Estimated by a model fitted to DFT

## SiC (F-43m), migration of interstitial Zr, 3C, charge 0
ML-predicted r2SCAN results
long-range migration barrier: 1.75 eV

## hexagonal La2O3, Be on La's site next to a vacancy of La
surrogate HSE06 results
remark: shallow levels aren't counted
0/-1 thermodynamic level (from VBM): 1.26 eV

## polar orthorhombic HfO2, W at a site normally held by Hf adjacent to the Fe-on-Hf substitution
estimated HSE06 results
binding energy in the neutral charge state: 2.61 eV

## β-Ga2O3, complex of Cl on the O site and La at a Ga site
ML-predicted HSE06 results
binding energy of the pair in charge state +1: 0 eV

## monoclinic ZrO2, La substituting for Zr next to In occupying one Zr site
ML-estimated HSE06 results
fixed-charge binding energy (q = 0): 1.27 eV

## InGaZnO4 (P2/m), substitutional Be on the In sublattice paired with Mg replacing an In atom, an ordered alloy
ML-HSE06 results
neutral-state association energy: 0.53 eV

## silicon-I, pair made of a vanadium interstitial and a Zr substitutional
ML-predicted HSE results
remark: shallow levels aren't counted
(+2/+1) charge transition level above the VBM: 0.39 eV

## GaAs, +4 state of Ge(i), zinc-blende
surrogate r2SCAN results
kinetic barrier to long-range diffusion: 1.62 eV

## B1 MgO, S on the O site next to an extra, interstitial Cl atom
ML-predicted HSE06 results
defect-pair binding energy for S_O(0) + Cl_i(-1) → S_O–Cl_i(-1): 0.41 eV

## theta-Al2O3, Be-on-Al substitution in the first coordination shell of the P_O substitutional defect
surrogate HSE06 results
remark: shallow levels aren't counted
-1/-2 level, VBM-referenced: 4.08 eV

## zinc-blende SiGe (F-43m), complex of one H atom in an interstitial position and Ga at a site normally held by Ge at nearest-neighbour separation, an ordered alloy
ML-HSE06 results
binding energy (positive if they attract) (between neutral defects): 1.57 eV

## bixbyite In2O3, Be at a site normally held by In adjacent to the K_In substitutional defect
ML-predicted HSE06 results
remark: shallow levels aren't counted
transition level above valence band (-2/-3): 2.26 eV

## HfZrO4 (Pc), nearest-neighbor pair of a Be interstitial and a Cu_Zr substitution, an ordered alloy
ML-HSE06 results
remark: shallow levels aren't counted
ε(0/-1) − E_V: 2.5 eV

## 2H-WS2 (P63/mmc), Sn on W's site next to interstitial vanadium (V, which isn't a vacancy)
ML-estimated DFT-HSE06 results
remark: shallow levels aren't counted
transition level below conduction band (0/-1): 0.03 eV

## ZnSe, Sc interstitial with charge +1, zinc-blende
ML-HSE06 results
migration barrier: 1.15 eV

## C (Fd-3m), Ge on C's site next to interstitial Cl
ML-HSE06 results
binding energy of the complex formed via Ge_C(0) + Cl_i(+1) → Ge_C–Cl_i(+1): 0.12 eV

## SnO, Ti interstitial carrying total charge +3, tetragonal
ML-r2SCAN results
kinetic barrier to long-range diffusion: 1.01 eV

## α-GaN, Mn_Ga-Te_N pair
surrogate HSE06 results
energy released by the reaction Mn_Ga(0) + Te_N(+1) → Mn_Ga–Te_N(+1): 0.98 eV

## beta-Si3N4, extra, interstitial Na atom beside an O_N substitution
estimated HSE06 results
energy gain upon O_N(-1) + Na_i(-1) → O_N–Na_i(-2): 2.25 eV

## anatase TiO2, first-neighbour pair formed by the Y_Ti substitutional defect and the Se_O substitutional defect
ML-HSE06 results
binding energy (positive if they attract) (Se_O(0) + Y_Ti(-1) → Se_O–Y_Ti(-1)): -0.06 eV

## bixbyite Y2O3, Be on Y's site next to In on Y's site
ML-predicted HSE06 results
remark: shallow levels aren't counted
ε(0/-1) referenced to the valence band edge: 1.32 eV

## fluorite CaF2, B on Ca's site next to N on F's site
ML-estimated HSE06 results
remark: shallow levels aren't counted
+3/+2 charge-state transition energy above the VBM: 2.21 eV

## wurtzite BeO, Hf_int in charge state +2
ML-predicted HSE06 results
long-range migration barrier: 2.17 eV

## BN, Cr atom at an interstitial site in charge state 0, hexagonal
estimated r2SCAN results
migration energy: 0.31 eV